Estimates from a network trained on simulations for materials that may not exist (not calculations):

When a-Hf0.49Y0.32Al0.19O1.23N0.35 is calculated with ML-r²SCAN with HSE06's shift (remark: a learned potential made the glass; this method failed a lab check), the estimated Tauc bandgap Eg is 3.99 eV.
When GaSb0.25As0.75/AlP0.6875As0.3125, (001) orientation, at the in-plane lattice constant of InP is calculated with ML-HSE06+SOC (remark: this method failed a lab check), the Ec(AlAs0.3125P0.6875) - Ec(GaAs0.75Sb0.25) is 0.04 eV.
We ran ML-r2SCAN on CaNiN2 [No. 12] and found that its formation energy from the elements is -0.48 eV atom⁻¹.
When a V3B2 contact on BeTe (110) is calculated with ML-r²SCAN with HSE06 band edges (remark: this method failed a lab check), the Schottky barrier height for electrons is 1.44 eV.
We ran ML-r²SCAN+rVV10 with HSE06 band edges on PtS (101) contacted by TiN (100) (remark: this method failed a lab check) and found that its Schottky barrier height for electrons is 0.76 eV.
We ran ML-r²SCAN+rVV10 with HSE06 band edges on the BaTe2 (112)/LaGaO3 (100) interface and found that its Ev(BaTe2) - Ev(LaGaO3) is 3.42 eV.
We ran ML-r2SCAN on B3As2P [No. 9] and found that its effective mass of holes is 0.35 m_e.
We ran ML-r2SCAN on the (001) surface of ZrGaGe6 [Pmma] and found that its ΔE_ads(COOH) at the r²SCAN level is -0.56 eV.
We ran ML-r2SCAN on the scandium–actinium anti-site defect pair in Ac4Sc2O9 [No. 14] (charge: 0) and found that its defect formation energy E_form of a closely spaced antisite pair is 2.17 eV.
When a (101)-oriented surface of TbIrSi [No. 62] is calculated with ML-r2SCAN, the electron work function is 2.81 eV.
We ran ML-r²SCAN+rVV10 with HSE06 band edges on LaNbO4 (22-1) contacted by TaB2 (0001) (remark: this method failed a lab check) and found that its Schottky barrier height for electrons is 1.05 eV.
When a Zr6FeAl2 contact on InAlP2 (001) is calculated with ML-r²SCAN with HSE06 band edges (remark: this method failed a lab check), the Schottky barrier height for electrons is 0.89 eV.